crystal; space group; functional; formation energy [eV per atom]
InNb2O6; C2/m; ML-r2SCAN; -2.55
LaScTe4Se2; P-62m; ML-vdW-DF3-opt2; -1.06
Mg2NiGe; R3m, no. 160; ML-r2SCAN+rVV10; -0.24
ErCo6Ge6; P6/mmm, no. 191; ML-r2SCAN; -0.20